compound & space group & method & ΔH$_f$ [eV/atom] \\
\hline
Ni$_2$ICl·H$_2$O & P2$_1$ & ML-r2SCAN+rVV10 & -0.68 \\
B$_6$Ir$_{11}$Mg$_6$ & Pmmm & ML-r2SCAN meta-GGA & -0.54 \\
Ca$_4$Te$_5$Tl$_2$ & P-3m1 & ML-HSE06+D3 & -1.43 \\
Ga$_2$ScY & Amm2 & ML-r2SCAN meta-GGA & -0.70 \\
SbTb$_3$Te$_3$Th & Cmm2 & ML-r2SCAN meta-GGA & -1.46 \\
Ca3Hg8In4 & P63mc & ML-DFT (PBEsol) & -0.33 \\
O$_8$Ra$_6$V & Fm-3m & ML-DFT (PBEsol) & -2.38 \\
PdIn2Se4 & P21/c & ML-r2SCAN+rVV10 & -0.55 \\
Al$_2$Ca$_3$N$_4$ & Pnna & ML-r2SCAN meta-GGA & -1.32 \\
Ag$_2$OsS$_6$ & P4$_2$/mnm & ML-DFT (PBEsol) & -0.04 \\
Ac$_3$O$_4$ & P-31m & ML-r2SCAN+U+rVV10 & -3.43 \\
Ge$_2$Li$_2$ScY & P-4m2 & ML-r2SCAN meta-GGA & -0.70 \\